Surrogate-model predictions

CuAu$_{3}$(100)/ZrS(001) by ML-estimated r²SCAN+rVV10 → work of separation 1.22 J/m²
NiAl(111)/CaAg(001) by ML-estimated r²SCAN+rVV10 → work of separation 2.42 J/m²
Be(0001)/V-terminated VB$_{2}$(0001) by ML-estimated r²SCAN+rVV10 (remark: this method has passed no lab check, and failed one on pairs that react) → work of separation 4.8 J/m²
TiGe$_{2}$(010)/MoSi$_{2}$(101) by ML-estimated r²SCAN+rVV10 → work of separation 2.58 J/m²
PdTe(10-10)/CrN(100) by ML-estimated r²SCAN+rVV10 (remark: this method failed a lab check: work of separation) → work of separation 0.81 J/m²
Zr(10-10)/NbAu$_{2}$(10-10) by ML-estimated r²SCAN+rVV10 → work of separation 4.2 J/m²
Pt$_{3}$Sn(111)/TiC(110) by ML-estimated r²SCAN+rVV10 (remark: this method has passed no lab check, and failed one on pairs that react) → work of separation 3.82 J/m²
MnPd(001)/RuSi(110) by ML-estimated r²SCAN+rVV10 (remark: this method failed a lab check: work of separation) → work of separation 3.77 J/m²